Learned estimates of DFT results for materials that may not exist.

MgCu₃Te₄ (I-42m, No. 121) by ML-r²SCAN+rVV10 → electron effective mass m_n* (density of states) 1.40 m_e
Nb₂PC (Cmcm, No. 63) by ML-r²SCAN → optical absorption per unit volume of a small spherical particle in water between 400 and 700 nm 12.6 μm²/μm³
La₃ScAl₈In₂Ir₆ (P-4m2, No. 115) by ML-r²SCAN → solar energy absorption of an opaque layer 41.7 %
LaPt₃Si (P4mm, No. 99) by ML-r²SCAN → absorptive part of the interband relative permittivity at 3 eV 12.9
Ba₅Sr₂MgZnBi₆ (P-1, No. 2) by ML-r²SCAN+rVV10 → band gap pressure coefficient -12 meV/GPa
Sr₂MgTi₂O₇ (P-42₁m, No. 113) by ML-r²SCAN → phonon free energy at 100 K 63.0 meV per atom
La₂Au₂Ga (P4/mbm, No. 127) by ML-r²SCAN → lowest plasmon energy ħω_pl 12.0 eV
Tl3HgMn4O14 (R-3m) by ML-r²SCAN → Young's modulus E 230 GPa
ZnAlGaSeS₃ (P1, No. 1) by ML-r²SCAN → maximum thickness-shear-mode (TSM) coupling coefficient k² 0.7 %
Ba2MgAl3Ge4 (P-4m2) by ML-r²SCAN → spectral position of the reflectivity minimum 702 nm
WTaCr₄ (F-43m, No. 216) by ML-r²SCAN → N(E_F) with SOC 1.11 per eV per atom
Mg₁₅Sc₄InN₅ (Pmmm, No. 47) by ML-r²SCAN → crystallographic density D_x 2.80 g cm⁻³